Estimated by a model fitted to DFT

* h-BN (P63/mmc), Mg on B's site next to interstitial C: surrogate HSE06 binding energy (positive if they attract) (between neutral defects) 2.68 eV
* HfO2 (Pca21), Si on Hf's site next to interstitial K: surrogate HSE06 binding energy (positive if they attract) (Si_Hf(-2) + K_i(+1) → Si_Hf–K_i(-1)) 1.19 eV
* 4H-SiC (P63mc), Nb on Si's site next to interstitial F: surrogate HSE06 binding energy (positive if they attract) (Nb_Si(0) + F_i(-1) → Nb_Si–F_i(-1)) 0.73 eV
* beta-Si₃N₄ (P6₃/m), C–C defect pair (CSi–CSi): ML-estimated HSE06 binding energy (positive if they attract) (Fermi level at the conduction band's bottom) -1.16 eV
* m-ZrO₂, N–vacancy defect pair (Nᵢ–Va_Zr): ML-HSE06 binding energy (positive if they attract) (v_Zr(0) + N_i(+3) → v_Zr–N_i(+3)) 3.14 eV
* cuprite Cu₂O, H–Fe defect pair (Hᵢ–Fe_Cu): ML-predicted HSE06 binding energy (positive if they attract) (between neutral defects) 0.84 eV
* cassiterite (SnO₂), F–Te defect pair (Fᵢ–Te_O): estimated HSE06 binding energy (positive if they attract) (Te_O(+2) + F_i(+1) → Te_O–F_i(+3)) 2.28 eV
* bixbyite In₂O₃ (Ia3̄), La–Al defect pair (LaIn–AlIn): ML-predicted HSE06 binding energy (positive if they attract) (Al_In(+1) + La_In(0) → Al_In–La_In(+1)) 0.37 eV